Approximate values from a learned model for real and hypothetical materials (not simulated directly)

Calculations on K at an interstitial site (K_i) in ZnP2 (zinc diphosphide) (P21/c) with an ML model of the study of a defect (r2SCAN, against HSE06's band edges) (remark: further charges may be stable) yield a mid-gap defect formation energy in the most favourable chemical-potential limit of 2.19 eV.
Calculations on H at an interstitial site (H_i) in melilite-type Sr2MgGe2O7 (in the growth that favours it most) with ML-r2SCAN with HSE06 band edges (remark: further charges may be stable) yield a defect formation enthalpy with the Fermi energy at midgap of 0.59 eV.
With an ML model of the study of a defect (r2SCAN, against HSE06's band edges), we obtain for P-site Rh (Rh_P) in ordered BeSnAs0.5P1.5 (C2) (remark: further charges may be stable) a mid-gap defect formation energy in the most favourable chemical-potential limit of 2.42 eV.
With ML-r2SCAN+rVV10 with HSE06 band edges, we obtain for Cd on Se's site in BaCd3Se4 (P-43m) (in the growth that favours it most) (remark: further charges may be stable) a defect formation enthalpy with the Fermi energy at midgap of 1.10 eV.